Compound	Functional	Work per unit area to rigidly separate the interface [J m-2]
IrO2 (110)/ML SnO	ML-r2SCAN+rVV10	2.11
TaN (110)/ML PbI2	ML-r2SCAN+rVV10	2.37